Output of a DFT surrogate for real and hypothetical materials (not first-principles results)

ML-r2SCAN+rVV10 with HSE06 band edges gives Nb on the Hf site (NbHf) in HfS2 (space group P-3m1, trigonal) (remark: further charges may be stable) an acceptor ionization energy (0/-) of 1.47 eV.
ML-r2SCAN with HSE06 band edges gives Li on Ba's site in BaCsVO4 (space group Cmcm) (remark: further charges may be stable) an acceptor ionization energy (0/-) of 1.40 eV.
ML-DFT-HSE06 predicts that In on a lattice site (InGe) in Ge (space group Cmcm, orthorhombic) (remark: further charges may be stable) has an acceptor ionization energy (0/-) of 0.01 eV.
ML-DFT-HSE06 predicts that Ba on the La site (BaLa) in LaAlN2 (space group I-42d, tetragonal) (remark: further charges may be stable) has an acceptor ionization energy (0/-) of 0.41 eV.
ML-DFT-HSE06 predicts that a Li-on-Mg antisite (LiMg) in NaLiMgTe2 (space group P3m1, trigonal) (remark: further charges may be stable) has an acceptor ionization energy (0/-) of 0.33 eV.
ML-DFT-HSE06 predicts that Nb on Zr's site in Ba6SrZr(BO3)6 (space group R-3) (remark: further charges may be stable) has an acceptor ionization energy (0/-) of 4.07 eV.
ML-r2SCAN with HSE06 band edges predicts that an O-site vacancy (VO) in Cu2TiO3 (space group C2/m, monoclinic) (remark: further charges may be stable) has an acceptor ionization energy (0/-) of 1.53 eV.
ML-DFT-HSE06 gives a Cu-site vacancy (VCu) in stannite Cu2ZnSnSe4 (remark: further charges may be stable) an acceptor ionization energy (0/-) of 0.05 eV.
ML-r2SCAN with HSE06 band edges gives a W-site vacancy (VW) in AcWO4Cl (space group P2_1/c, monoclinic) (remark: further charges may be stable) an acceptor ionization energy (0/-) of 2.35 eV.
ML-DD-RSH-CAM predicts that an interstitial H atom (H_{i}) in ordered inverse spinel Mg2TiO4 (remark: further charges may be stable) has an acceptor ionization energy (0/-) of 6.11 eV.
ML-r2SCAN with HSE06 band edges predicts that a Sb-on-Se antisite (SbSe) in Ga5Sb3Se3 (space group Pmm2, orthorhombic) (remark: further charges may be stable) has an acceptor ionization energy (0/-) of 0.17 eV.
ML-r2SCAN with HSE06 band edges gives Ba on Ga's site in Ba6Ga11Ag3Te18Se2 (space group P-1) (remark: further charges may be stable) an acceptor ionization energy (0/-) of 0.38 eV.